Output of a DFT surrogate for known or invented materials (not simulated directly):

| compound | theory | remark | ΔV<sub>th</sub> [V] |
|---|---|---|---|
| SiO<sub>2</sub>/HfO<sub>2</sub> (amorphous, oxide dipole layer with C/Ag = 75/25) | ML-r2SCAN meta-GGA | a learned potential made the glass; this method failed a lab check; the HfO2 is largely crystalline | -0.99 |
| a-SiO<sub>2</sub>/a-HfO<sub>2</sub> interface with Ba–Ti oxide interlayer (cation ratio 50:50, total cation dose 10.9×10¹⁴ cm⁻²) | ML-r2SCAN meta-GGA | a learned potential made the glass; this method failed a lab check; the HfO2 is largely crystalline | -0.78 |
| SiO<sub>2</sub>/HfO<sub>2</sub> (amorphous, oxide dipole layer with Ta/B = 75/25) | ML-r2SCAN meta-GGA | a learned potential made the glass; this method failed a lab check; the HfO2 is largely crystalline | -0.21 |
| amorphous SiO2/HfO2 with an oxide layer of 75% Mg and 25% Al | ML-r2SCAN meta-GGA | a learned potential made the glass; this method failed a lab check; the HfO2 is largely crystalline | -0.25 |
| amorphous SiO2/HfO2 with an oxide layer of 50% Ba and 50% Gd | ML-r2SCAN meta-GGA | a learned potential made the glass; this method failed a lab check; the HfO2 is largely crystalline | -0.97 |
| a-SiO<sub>2</sub>/a-HfO<sub>2</sub> interface with In–Lu oxide interlayer (cation ratio 50:50, total cation dose 3.6×10¹⁴ cm⁻²) | ML-r2SCAN meta-GGA | a learned potential made the glass; this method failed a lab check; the HfO2 is largely crystalline | -0.17 |
| amorphous SiO2/HfO2 with an oxide layer of 50% Be and 50% Mg, at 10.9×10¹⁴ cations/cm² | ML-r2SCAN meta-GGA | a learned potential made the glass; this method failed a lab check; the HfO2 is largely crystalline | -0.15 |
| SiO<sub>2</sub>/HfO<sub>2</sub> (amorphous, oxide dipole layer with Ba/U = 50/50) | ML-r2SCAN meta-GGA | a learned potential made the glass; this method failed a lab check; the HfO2 is largely crystalline | -0.60 |